Estimates for ideal, clean interfaces

formula & theory & ideal work of separation (W$_{sep}$) [J m-2] \\
\hline
titanium monoboride (210) (Pnma)/tantalum disulfide (0001) (P6$_3$/mmc) stack & surrogate r²SCAN+rVV10 & 1.91 \\
LaZn$_5$(11$\bar{2}$1) (P6/mmm)/ZrRu(110) (Pm$\bar{3}$m) stack & surrogate r²SCAN+rVV10 & 2.98 \\